Surrogate-model predictions

{"formula": "cubic Y₂O₃", "sg": "No. 206", "case": "(Cd_Y + Coᵢ) complex", "xc": "estimated HSE06", "pairing energy for Cd_Y⁻ + Coᵢ⁻ ⇌ (Cd_Y-Coᵢ)²⁻ (positive if bound) [eV]": 0.53}
{"formula": "Si", "case": "(F_Si + Se_Si) complex", "xc": "ML-HSE06", "pairing energy for F_Si⁻ + Se_Si⁰ ⇌ (F_Si-Se_Si)⁻ (positive if bound) [eV]": 2.53}
{"formula": "4H-SiC", "sg": "P63mc", "case": "N on Si's site next to O on Si's site", "xc": "ML-estimated HSE06", "pairing energy for N_Si⁰ + O_Si⁰ ⇌ (N_Si-O_Si)⁰ (positive if bound) [eV]": 1.29}
{"formula": "rutile GeO₂", "case": "(Mo_Ge + Crᵢ) complex", "xc": "ML-HSE06", "pairing energy for Fermi energy at the conduction band edge (positive if bound) [eV]": 1.09}
{"formula": "wurtzite ZnO", "sg": "P63mc", "case": "Re on Zn's site next to interstitial Li", "xc": "ML-estimated HSE06", "pairing energy for Re_Zn⁺ + Liᵢ⁺ ⇌ (Re_Zn-Liᵢ)²⁺ (positive if bound) [eV]": -0.51}
{"formula": "cubic Sc₂O₃", "sg": "No. 206", "case": "(Zn_Sc + Fᵢ) complex", "xc": "ML-HSE06", "pairing energy for Zn_Sc⁻ + Fᵢ⁻ ⇌ (Zn_Sc-Fᵢ)²⁻ (positive if bound) [eV]": -0.01}
{"formula": "gallium arsenide (GaAs)", "case": "(Ag_Ga + Mn_Ga) complex", "xc": "surrogate HSE06", "pairing energy for neutral defects (positive if bound) [eV]": 0.34}
{"formula": "aluminum nitride (AlN)", "case": "(Cd_Al + Nᵢ) complex", "xc": "ML-predicted HSE06", "pairing energy for Cd_Al⁻ + Nᵢ⁺ ⇌ (Cd_Al-Nᵢ)⁰ (positive if bound) [eV]": 0.9}